Machine-learning estimates, not calculations

When Fm-3m K2Pt(110) on F-43m ScPtSb(110) is calculated with ML-r²SCAN+rVV10, the work of separation per unit area is 1.28 J/m^2.